# Neural-network predictions for known or invented materials

Calculations on FePt8Si2 (C2/m, #12) with ML-DFT-r2SCAN yield a Young's modulus of 166 GPa.
Calculations on VSbO5 (C2/c) with ML-DFT-HSE06 yield a reflectance below the gap of 0.100.
With ML-DFT-r2SCAN, we obtain for Al2Ni6Y3 (Im-3m, #229) a largest atomic moment of 0.103 μB.
With ML-r2SCAN with HSE06 band edges, we obtain for Hf2Au/ZnO (0001) (remark: this method failed a lab check) a hole barrier of 3.06 eV.
Calculations on C5Hf6 (C2/m, #12) with ML-DFT-r2SCAN yield a plasmonic quality −ε1/ε2 at 633 nm of 0.00.
With ML-r2SCAN+rVV10, we obtain for RaAg2Ge5Te4Se4 (P321) a minimum lattice thermal conductivity of 0.378 W/(m K).
With ML-r2SCAN+rVV10 shifted to the HSE06 gap, we obtain for C18H18P2O (P-1) an efficiency of an ideal solar cell 0.5 μm thick by direct absorption of 0.0 %.
With ML-r2SCAN+U and HSE06, we obtain for KFeF4 (Pbcm) a refractive index of 1.497.
With ML-r2SCAN+rVV10, we obtain for Ca (110) grown on BP (110) an interface dipole of -2.33 eV.
With ML-r2SCAN+rVV10, we obtain for CrSbSe4 (C2/m, #12) a largest spin moment within a sphere of 2.83 μB.
With ML-r2SCAN+rVV10 shifted to the HSE06 gap, we obtain for AgGaTeS (I212121) an onset of direct absorption at 10 per μm of 2.77 eV.
Calculations on B7H13N3 (P-1) with ML-r2SCAN+rVV10 shifted to the HSE06 gap yield a direct absorption at 589 nm of 0.0 per μm.
Calculations on K2Sn(OH)6 (P21/c) with ML-DFT-r2SCAN yield an electron polaron binding of 155 meV.
Calculations on OsPd3Th (I4mm, #107) with ML-DFT-r2SCAN yield a lowest plasmon of 10.6 eV.
Calculations on As2B3P (Cc, #9) with ML-DFT-r2SCAN yield a hole Frohlich coupling of 0.0098.
With ML-r2SCAN+rVV10, we obtain for Sc4Se2SiSn (P2/m, #10) an interband ε2 (2 eV) of 13.8.